Approximate values: calculated results with some random noise added.

Here the metastable (+/0) donor level below the conduction band for an Al_Zn-Vac_Zn pair in monoclinic indium gallium zinc oxide (InGaZnO4) (#10, ordered alloy phase) is given by approximate HSE06 hybrid DFT as about 1.62 eV.
Property: separation work; system: orthorhombic Cu2GeTe3 (010)/tetragonal SrGa4 (101); approximate r2SCAN+rVV10 value: 1.8 J m⁻².
If you need the migration energy barrier E_m parallel to the (0 0 1) plane for Vac_N-mediated O_N diffusion in hexagonal BN (#194, hexagonal, doubly positive) (remark: The guest and the vacancy have formal charges of one sign, so they may repel, and be kept together only by the definition; At the highest saddle the closed shell isn't the lowest electronic state), approximate HSE06 hybrid DFT gives about 5.5 eV.
The table lists the approximate r2SCAN+rVV10 with HSE06 band edges ΔE_c (ZnSe relative to MgIn2S4) for cubic ZnSe (100) deposited on spinel MgIn2S4 (100) as about 0.41 eV.
If approximate r2SCAN meta-GGA is used for Ge in place of Al or Ga at the interface of AlAs on GaAs(001) (1.56×10¹⁴ per cm²), the resulting dopant energy at the interface relative to that in bulk AlAs is about 0.00 eV.
What does approximate r2SCAN+rVV10 give for the work of separation without relaxation of ML InSe in contact with W (100) (remark: the sheet didn't stay whole)? 5.02 J m⁻².
